compound	functional	remark	formation energy per atom [eV per atom]
amorphous Co55Fe26N19	ML-r2SCAN	a learned potential made the glass	0.09
amorphous Zr78Ir13Si9 oxide	ML-r2SCAN+rVV10	a learned potential made the glass	-3.35
amorphous Ga44Ge30Ni26 oxide	ML-r2SCAN+rVV10	a learned potential made the glass	-1.83
a-In–Ge–Te–Se (9 at.% In, 30 at.% Ge, 19 at.% Te and 42 at.% Se)	ML-r2SCAN+rVV10	a learned potential made the glass	-0.19
a-Al–Se (11 at.% Al and 89 at.% Se)	ML-r2SCAN+rVV10	a learned potential made the glass	-0.12
a-Si21.1B12.9In1.8O64.2	ML-r2SCAN+rVV10	a learned potential made the glass	-2.76
amorphous Ta89B6Ba5 oxide	ML-r2SCAN+rVV10	a learned potential made the glass	-3.02
amorphous In13Nb87	ML-r2SCAN+rVV10	a learned potential made the glass	0.14
a-Hf18.56Ta8.96Zr3.52Al0.96O68	ML-r2SCAN+rVV10	a learned potential made the glass	-3.50
Co–Zr–P amorphous alloy (73 at.% Co, 6 at.% Zr and 21 at.% P)	ML-r2SCAN	a learned potential made the glass	-0.22
amorphous silicon hafnium oxide (Si$_{0.86}$Hf$_{0.14}$O$_2$)	ML-r2SCAN+rVV10	a learned potential made the glass	-3.05
a-Si-Ca-O-N (cation ratio Si:Ca = 78:22, N/(N+O) = 0.34)	ML-r2SCAN+rVV10	a learned potential made the glass	-2.38